{"formula": "YSc3Ru8", "sg": "P3m1", "xc": "ML-r²SCAN", "bulk modulus [GPa]": 198}
{"formula": "Sc3ZrN3F2", "sg": "R3m", "xc": "ML-r²SCAN", "bulk modulus [GPa]": 132}
{"formula": "YLaIn2", "sg": "I4/mmm", "xc": "ML-r²SCAN", "bulk modulus [GPa]": 55}
{"formula": "Mg2PdPt", "sg": "I4/mmm", "xc": "ML-r²SCAN", "bulk modulus [GPa]": 121}
{"formula": "C8H12F6N4O6Se2Zn", "sg": "P-1", "xc": "ML-r2SCAN+rVV10", "bulk modulus [GPa]": 18.0}
{"formula": "Sr6SiO8", "sg": "Fm-3m", "xc": "ML-r²SCAN", "bulk modulus [GPa]": 96}
{"formula": "Zn2RhIr3S8", "sg": "P-43m", "xc": "ML-r²SCAN", "bulk modulus [GPa]": 128}
{"formula": "Mo4Ni2Ir3", "sg": "I4/mmm", "xc": "ML-r²SCAN", "bulk modulus [GPa]": 301}